Note: every value here is a machine-learned estimate of the named method's result; none was calculated or measured. Some random noise has been added.

The segregation energy per atom (most stable interface position minus a position inside the semiconductor) obtained with estimated r2SCAN for the BaGe6/Si (110) heterointerface hosting interstitial manganese (remark: an idealized interface) is -0.8 eV.
Estimated segregation energy per atom (most stable interface position minus a position inside the semiconductor) for one indium atom in place of a host Si atom at the buried interface of amorphous Hf0.6Mg0.4O1.6-covered Si (100) (remark: an idealized interface; a learned potential made the glass) (estimated r2SCAN): -0.4 eV.
The table lists the estimated r2SCAN bulk-to-interface transfer energy (dopant energy at the best interface site minus that in the semiconductor) for Pt2Sn3 on Si (100) with carbon on the Si sublattice at the interface (remark: an idealized interface) as -0.5 eV.
Entry for an interface between Au and Si (111) containing one iron atom in an interstitial position (remark: an idealized interface): estimated r2SCAN interface segregation energy (lowest-energy interface site minus semiconductor bulk site) = -1.42 eV.
For the solute segregation energy (energy with the dopant at its preferred interface site less that with it in the semiconductor) for an interstitial gold atom placed at the BaGe6-on-Si (110) interface (remark: an idealized interface), the estimated r2SCAN value is about -3.3 eV.
In estimated r2SCAN, the energy of segregation (dopant at the optimal interface site minus dopant in the semiconductor) associated with an interstitial hafnium atom at the interface between amorphous Al0.9Mg0.1O1.45 and SiGe (100) (remark: an idealized interface; a learned potential made the glass) is -3.4 eV.
Using estimated r2SCAN, we find that the segregation energy per atom (most stable interface position minus a position inside the semiconductor) for Eu on Ge (100) with magnesium at a site normally held by Ge at the interface (remark: an idealized interface) is about -1.54 eV.
If you need the segregation energy per dopant atom for carbon occupying one Si site at the interface that Si (100) forms with amorphous SiN0.52O1.22 (remark: an idealized interface; a learned potential made the glass), estimated r2SCAN gives -0.87 eV.
Next is the sodium interstitial at the buried interface of HfIr3 (relaxed from COD 1522740)-covered Si (100) (remark: an idealized interface), where estimated r2SCAN puts the bulk-to-interface transfer energy (dopant energy at the best interface site minus that in the semiconductor) at -2.0 eV.
In estimated r2SCAN, the interface segregation energy (referenced to the dopant inside the semiconductor, negative if the best interface site attracts it) associated with the Ti3Pt5/Si (110) heterointerface hosting interstitial niobium (remark: an idealized interface) is -2.1 eV.
